Machine-learning estimates for real and hypothetical materials (not first-principles results).

ML-r2SCAN+rVV10 gives ScPtSn₂ [P4/nmm] a rms Fermi velocity of 6.6 ×10⁵ m/s. ML-r2SCAN predicts that LaFeSi₂Ir₉W [I4₁md] has a rms Fermi velocity of 2.8 ×10⁵ m/s. ML-r2SCAN predicts that La2Mo2Si2C [Cmmm] has a rms Fermi velocity of 3.3 ×10⁵ m/s. ML-r2SCAN+rVV10 gives BaSr2FeO [P4/mmm] a rms Fermi velocity of 2.3 ×10⁵ m/s. ML-r2SCAN predicts that CaPd₁₁As [C2/m] has a rms Fermi velocity of 2.8 ×10⁵ m/s. ML-r2SCAN gives Ti₈FeAu₃ [P4/mmm] a rms Fermi velocity of 3.7 ×10⁵ m/s. ML-r2SCAN+rVV10 gives CuAlTe₄ [P2/m] a rms Fermi velocity of 5.4 ×10⁵ m/s. ML-r2SCAN gives Ca₆La₃Si₁₁Ir₁₁ [Cmcm] a rms Fermi velocity of 3.1 ×10⁵ m/s. ML-r2SCAN gives MgPt₃C [Pm3̄m] a rms Fermi velocity of 3.7 ×10⁵ m/s. ML-r2SCAN+rVV10 gives Bi₂₁Sb₃As₈ [P4/mmm] a rms Fermi velocity of 7.1 ×10⁵ m/s. ML-r2SCAN predicts that LaCoPdGe₂ [I4̄m2] has a rms Fermi velocity of 4.6 ×10⁵ m/s. ML-r2SCAN+rVV10 predicts that Sr₃PdSi₄ [Immm] has a rms Fermi velocity of 4.8 ×10⁵ m/s.